Learned estimates of DFT results for real and hypothetical materials (not calculations):

formula & space group & theory & result \\
\hline
Sr$_3$GeS$_4$ & Pmn2$_1$, No. 31 & ML-DFT-r2SCAN & high-frequency dielectric constant ε$_∞$ (r2SCAN) 5.24 \\
AgScP$_2$O$_6$ & P3m1, No. 156 & ML-DFT-r2SCAN & high-frequency dielectric constant ε$_∞$ (r2SCAN) 3.18 \\
Tm$_3$Al$_5$O$_{12}$ & Ia$\bar{3}$d, No. 230 & ML-DFT-HSE06 & electronic contribution to the dielectric constant 3.31 \\
LiSrMgInSe4 & I-4 & ML-DFT-r2SCAN & high-frequency dielectric constant ε$_∞$ (r2SCAN) 5.29 \\
RbCaBr$_2$Cl & Pnma, No. 62 & ML-DFT-r2SCAN & high-frequency dielectric constant ε$_∞$ (r2SCAN) 2.72 \\
CaTa2O(As4O13)(As2O7) & C2/m & ML-DFT-HSE06 & electronic contribution to the dielectric constant 3.13 \\
Ca$_6$(BV$_4$O$_{16}$)(VO$_4$) & I$\bar{4}$c2, No. 120 & ML-DFT-HSE06 & electronic contribution to the dielectric constant 3.27 \\
Cu$_3$ZnO$_4$ & P2/c, No. 13 & ML-DFT-HSE06 & electronic contribution to the dielectric constant 5.29 \\
Li$_2$Hf$_6$O$_{13}$ & C2/m, No. 12 & ML-DFT-HSE06 & electronic contribution to the dielectric constant 3.62 \\
Y$_2$Th$_2$UO$_{10}$ & R$\bar{3}$m, No. 166 & ML-r2SCAN+U and HSE06 & electronic contribution to the dielectric constant 4.55 \\
Ag$_2$Mg$_7$Zn$_{19}$Te$_{27}$ & Imm2, No. 44 & ML-DFT-r2SCAN & high-frequency dielectric constant ε$_∞$ (r2SCAN) 7.03 \\
MgMnCd$_3$S$_5$ & P$\bar{4}$3m, No. 215 & ML-DFT-HSE06 & electronic contribution to the dielectric constant 4.80 \\